# Machine-learning estimates (not first-principles results)

We ran ML-r2SCAN+rVV10 on Pnma IrSi(101) deposited on P63/mmc Dy(10-10) (remark: this method failed a lab check) and found that its ideal work of separation is 3.87 J/m^2.
When CaF14Ni3TiZn (C2/m, No. 12) is calculated with ML-r2SCAN+U, the shear modulus is 32.1 GPa.
We ran an ML model of a dielectric-dependent hybrid + SOC on the SrSn0.5Ti0.5O3–KNbO3 heterointerface, coherently strained to (001)-oriented Sr0.5Pb0.5HfO3 (remark: this method failed a lab check) and found that its conduction band discontinuity ΔEc (positive if higher in KNbO3) is -1.71 eV.
We ran ML-r2SCAN+rVV10 on glassy (SnO2)0.596(TiO2)0.34(Ga2O3)0.064 (remark: a learned potential made the glass) and found that its ΔE_form is -2.28 eV atom⁻¹.
When monolayer PbI2 in contact with AuAl2(111) is calculated with ML-r2SCAN+rVV10 with HSE06 band edges (remark: this method failed a lab check), the Schottky barrier to the conduction band is -0.15 eV.
We ran ML-HSE06 on S16Sb7Sc16Sn (P-3m1, No. 164) and found that its predicted energy band gap is 0.00 eV.
We ran ML-r²SCAN on GaP(001) covered by YGe and found that its areal energy density of the interface is -0.39 J/m^2.
We ran ML-r²SCAN on the (01-14) surface of VPt2Al3 (P-3m1) and found that its surface energy γ is 1.61 J/m^2.
We ran ML-r2SCAN+rVV10 with HSE06 band edges on Fm-3m BaSe(100) on an I4/mmm K2HgO2(110) substrate and found that its valence band discontinuity ΔEv (positive if higher in BaSe) is 1.32 eV.
When the InAlSb (In content 6.25%)–In0.125Al0.875As0.375Sb0.625 heterointerface, coherently strained to (001)-oriented GaSb is calculated with ML-HSE06 + SOC (remark: this method failed a lab check), the valence band discontinuity ΔEv (positive if higher in In0.0625Al0.9375Sb) is 0.16 eV.
We ran an ML model of the study of a defect (r2SCAN, against HSE06's band edges) on a vanadium dopant on a W site in AlLiN8Si3W2 (Pm, No. 6) (remark: further charges may be stable) and found that its ΔHf of the defect at EF = E_VBM + Eg/2 in its most favorable growth limit is 0.04 eV.
We ran ML-r2SCAN+U, with HSE06's ε∞ on WTiO4 (Cmmm) and found that its ε(0) is 43.7.
We ran ML-HSE06 on the (110) surface of Bi2Si2O7 (C2/m) (from the bulk band edges) and found that its IP is 6.80 eV.
When a neutral Al vacancy in KCdAlTe3 (C2/c) (Al-rich) is calculated with ML-r2SCAN+rVV10, the E_f is 2.88 eV.
We ran ML-HSE06 on SrY2Ge2 (P4/mbm) and found that its predicted energy band gap is 0.00 eV.
When Hf3Mn8Nb3AlC10 (P-1) is calculated with ML-r²SCAN, the electron-phonon resistivity at 300 K is 104 micro-ohm cm.
We ran ML-r²SCAN on Cs2SnF4 (Cmcm) and found that its shear modulus is 8.1 GPa.
We ran ML-r2SCAN on a learned potential's paths on La migration by the vacancy mechanism in La2Ti2O7 (Fd-3m) (charge: 3, path: the easiest) and found that its migration energy is 2.42 eV.
We ran ML-r2SCAN with HSE06 band edges on a Rh dopant on a Cd site in cadmium silicon phosphide (CdSiP2) (I-42d, No. 122) (in the growth that favours it most) (remark: further charges may be stable) and found that its defect formation enthalpy with the Fermi energy at midgap is 1.93 eV.
We ran ML-r2SCAN+rVV10 with HSE06 band edges on Fm-3m Al(111) on P21/m HfSe3(001) (remark: this method failed a lab check) and found that its Schottky barrier to the conduction band is 0.25 eV.
When amorphous Si60Sc40 oxynitride with 12% N is calculated with ML-HSE06 (remark: a learned potential made the glass), the predicted electronic band gap taking tail states into account is 4.69 eV.
When a Mn dopant on a Hf site in Ba2CHfO6 (P4mm, No. 99) is calculated with ML-r2SCAN with HSE06 band edges (remark: further charges may be stable), the transition level ε(0/−) measured from the VBM is 1.84 eV.
We ran ML-r²SCAN on calcium selenate (CaSeO4) (P6422, No. 181) and found that its bulk modulus K is 63 GPa.
We ran ML-r2SCAN+rVV10 with HSE06 band edges on Ag(111) on LiCl(001) (rock salt structure) and found that its Schottky barrier to the conduction band is 3.91 eV.